Estimated by a model fitted to DFT

R-3m NaTmS2(10-14) on P4mm BaTiO3(100) by estimated r2SCAN+rVV10 -> work of separation 1.74 J/m²
tetragonal Si3Ge(112) [diamond structure (110)]/cubic GaN(110) interface by estimated r2SCAN+rVV10 -> work of separation 2.57 J/m²
hexagonal Pt2Si3(10-10)/tetragonal LaCuOSe(102) interface by estimated r2SCAN+rVV10 (remark: this method failed a lab check: work of separation) -> work of separation 1.37 J/m²
P63/mmc NbSe2(0001) on R-3m Y2C(10-14) by estimated r2SCAN+rVV10 -> work of separation 1.98 J/m²
tetragonal CuGaS2(110)/pyrochlore Lu2Sn2O7(110) interface by estimated r2SCAN+rVV10 -> work of separation 0.91 J/m²
Al3Sc(111)/WO2(111) interface by estimated r2SCAN+rVV10 (remark: this method has passed no lab check, and failed one on pairs that react) -> work of separation 1.88 J/m²
Au(001)/Ti-terminated Ti5Si3(0001) interface by estimated r2SCAN+rVV10 (remark: this method has passed no lab check, and failed one on pairs that react) -> work of separation 3.66 J/m²
cubic CoSi2(111)/hexagonal TiSe(10-10) interface by estimated r2SCAN+rVV10 -> work of separation 1.43 J/m²
hexagonal VB2(10-12)/cubic CdS(100) interface by estimated r2SCAN+rVV10 (remark: this method failed a lab check: work of separation) -> work of separation 2.61 J/m²
orthorhombic P(010)/cubic CdTe(100) interface by estimated r2SCAN+rVV10 -> work of separation 0.3 J/m²
rhombohedral LaCuO2(01-12)/tetragonal InGaAs2(001) [zincblende (100)] interface by estimated r2SCAN+rVV10 -> work of separation 0.97 J/m²
orthorhombic NiSi(001)/orthorhombic WP2(021) interface by estimated r2SCAN+rVV10 -> work of separation 2.69 J/m²